Machine-learning estimates, not calculations

{"formula": "ferroelectric orthorhombic HfO2", "case": "Lu_Hf-Sr_Hf pair", "xc": "ML-predicted HSE06", "remark": "shallow levels aren't counted", "transition level above valence band (0/-1) [eV]": 0.89}